A machine-learned model estimated all of the following values to approximate the stated functional; they are not calculations or measurements. Some random noise has been added.

Estimated relaxed separation work for Tl(0001) deposited over C at a coverage of 1.42 ML on ZrO2(-111) (baddeleyite structure) (remark: this method failed a lab check: a work of adhesion's change between two substrates) (surrogate r2SCAN+rVV10): 0.5 J/m².
Density functional theory with surrogate r2SCAN+rVV10 puts the work of separation (relaxed, with the impurity staying on whichever surface gives the lower energy) for an interface holding 1.14 ML of H between Sn(100) and Co2Si-type Ni2Si(210) (remark: this method has passed no lab check, and failed one on pairs that react) at 0.8 J/m².
[surrogate r2SCAN] The relaxed work of separation (cost per unit area of detaching the film, with the impurity on the more favourable face) for Ru(0001) in contact with SrO(110) (rock salt structure) across an interface containing Mn impurities at 4.5e14 cm⁻² (remark: not checked against measurements) is about 2.41 J/m2.
Within surrogate r2SCAN+rVV10, the impurity-modified work of separation for Na(110) bonded to TiO2-ended SrTiO3(001) (cubic perovskite structure) with Cl at an areal density of 8.2 nm^-2 in between (remark: this method failed a lab check: a work of adhesion's change between two substrates) comes to 1.36 J/m².
Evaluating the work of separation for Ag(001) on Al-ended Ti2AlC(0001) (211 MAX structure) with Cl impurities at 1.0e15 cm⁻² between them (remark: this method has passed no lab check, and failed one on pairs that react) with surrogate r2SCAN+rVV10 gives about 0.4 J/m2.
For Pd(001) deposited over an amount of F equivalent to 0.55 ML on Pd-ended PdCoO2(0001) (delafossite structure) (remark: this method has passed no lab check, and failed one on pairs that react), the surrogate r2SCAN+rVV10 relaxed work of separation is 1.8 J/m².
